ML estimates for materials that may not exist:

Calculations on K2NaF12 (P-1) with ML-HSE06 yield a predicted E_gap of 3.0 eV.
With ML-HSE06, we obtain for KCr2S3 (Cmcm) a predicted E_gap of 0.4 eV.
Calculations on SiSeF8 (#143) with ML-HSE06 yield a predicted E_gap of 7.3 eV.
Calculations on Gd2ScGe2 (#127) with ML-HSE06 yield a predicted E_gap of 0.0 eV.
With an ML model of an optimally tuned hybrid with spin-orbit coupling, we obtain for LaMg2Sb4N3O21 (#111) a predicted E_gap of 5.6 eV.
Calculations on Mn3ZnCr8O16 (#8) with ML-HSE06 yield a predicted E_gap of 3.7 eV.
Calculations on Na2PH (Cmcm) with ML-HSE06 yield a predicted E_gap of 2.0 eV.
With ML-HSE06, we obtain for Al2Re2C4S2H16Se7 (#15) a predicted E_gap of 2.4 eV.
Calculations on NaEuS2 (#166) with ML-HSE06 yield a predicted E_gap of 1.1 eV.
With ML-HSE06, we obtain for La2TiN3H (#71) a predicted E_gap of 0.8 eV.
With ML-HSE06, we obtain for Na6NpO6 (R-3m) a predicted E_gap of 3.9 eV.
Calculations on Hf2Mg5Fe5H26 (#8) with ML-HSE06 yield a predicted E_gap of 2.7 eV.
With ML-HSE06, we obtain for Cd3MnI8 (#166) a predicted E_gap of 3.0 eV.
With ML-HSE06, we obtain for MgSiO3 (#158) a predicted E_gap of 6.9 eV.
With ML-HSE06, we obtain for AgCu3Sc4C8 (#166) a predicted E_gap of 0.0 eV.
Calculations on FrPb2F5 (#5) with ML-HSE06 yield a predicted E_gap of 5.0 eV.